ML-r2SCAN meta-GGA predicts that a neutral O monovacancy (V_O) in Sr4Ga2HfTeO12 (space group P4/m) (O-rich growth conditions) has a formation energy of 3.19 eV.